HfIn₇Ga₂S₇Cl₁₃ in Pmmn
functional: ML-r2SCAN meta-GGA
effective mass of holes: 4.0 m_0

BaAgScS₃ in Cmcm, (061) slab
functional: ML-r2SCAN meta-GGA
γ_surf: 0.53 J m-2

CdZn(SeCN)₄ in I4̄
functional: ML-r2SCAN meta-GGA
conduction-band effective mass: 1.88 m_0

Fe₂CoNi in Amm2, (011) slab
functional: ML-r2SCAN meta-GGA
r²SCAN adsorption energy of H₂O: -0.58 eV

In₂Sn₂Se₅ in C2/m
functional: ML-r2SCAN+rVV10
predicted band gap: 0.00 eV

Fd-3m Si(110) on P21/c LaTaO4(001), fit 2
functional: ML-r2SCAN+rVV10 with HSE06 band edges
valence band discontinuity ΔEv (positive if higher in Si): 3.66 eV

Gd2MgO4 in C2/m, (001) surface, from the bulk band edges
functional: ML-HSE06 hybrid DFT
E_vac − E_VBM: 6.83 eV

crystalline MoC in contact with a-Al₂O₃, interfacial oxygen 4.5 nm⁻²
functional: ML-r2SCAN meta-GGA
remark: a learned potential made the glass; this method failed a lab check
effective gate work function φm,eff: 4.53 eV